| Compound | Space group | Method | Bulk modulus [GPa] |
|---|---|---|---|
| Y₁₅TcGe₃₁Si₁₆S | P1, no. 1 | ML-r²SCAN | 82 |
| Ho₃Tb₃O₈F₂ | P321, no. 150 | ML-r²SCAN | 151 |
| MgCu8Sn3 | Cmcm | ML-r²SCAN | 109 |
| PtNiSr₂N₂ | P-1, no. 2 | ML-r²SCAN+rVV10 | 97 |
| Pt₃AlTaSc | P-1, no. 2 | ML-r²SCAN | 195 |
| FeMnGaO₅ | Pbam, no. 55 | ML-r²SCAN+U | 193 |
| Ti7W(CO3)16 | P-1 | ML-r²SCAN | 36.5 |
| Si2Se5 | I4/m | ML-r²SCAN | 12.4 |
| Rh₂NiSb₃ | Pmmn, no. 59 | ML-r²SCAN+rVV10 | 147 |
| RhInCo4 | I4/mcm | ML-r²SCAN | 167 |
| YTaOsPtSb2 | Pmn21 | ML-r²SCAN | 148 |
| Sr₄Hg₂Si₃ | P-3m1, no. 164 | ML-r²SCAN | 40.7 |
| SnZn₂Ni₂Si | P4mm, no. 99 | ML-r²SCAN | 122 |
| Mn₂YGeSi | I4mm, no. 107 | ML-r²SCAN | 91 |
| Ru₂HfHo₂Si₃ | Cmcm, no. 63 | ML-r²SCAN | 139 |
| InBeY₃S₇ | P-1, no. 2 | ML-r²SCAN | 66 |
| Hg₂₈Zn₇Sb₂Te₇Se₂₉ | R-3m, no. 166 | ML-r²SCAN+rVV10 | 47.1 |
| InAu₅Ca₆ | Cmmm, no. 65 | ML-r²SCAN | 52 |
| IrIn2Sn | Cmcm | ML-r²SCAN | 99 |
| V₇RhCa₁₂O₃₂ | P1, no. 1 | ML-r²SCAN+U | 84 |
| Co₂₀V₃B₆ | Fm-3m, no. 225 | ML-r²SCAN | 243 |
| strontium gallate | P2₁/c, no. 14 | ML-r²SCAN+rVV10 | 87 |
| CoFe₅B₃ | Pmmm, no. 47 | ML-r²SCAN | 227 |
| Nb₉Ru₃Cu₁₃O₃₆ | P1, no. 1 | ML-r²SCAN | 125 |
| PdPbSe₃ | Cmcm, no. 63 | ML-r²SCAN+rVV10 | 58 |
| MoTl₂O₆ | P2/c, no. 13 | ML-r²SCAN+U | 117 |
| SrCa3Mg44NiPt3 | C2/m | ML-r²SCAN | 41.0 |
| Ac3Ta4IrRu8 | P4/mmm | ML-r²SCAN | 162 |
| Mn2VCrGa4Co8 | R-3m | ML-r²SCAN | 196 |
| AlIr₂Sc₄ | R-3m, no. 166 | ML-r²SCAN | 116 |
| CsS₂O₇ | R3, no. 146 | ML-r²SCAN+rVV10 | 14.6 |
| Ni₁₀Ga₅Cr₂Al₃ | Cm, no. 8 | ML-r²SCAN | 169 |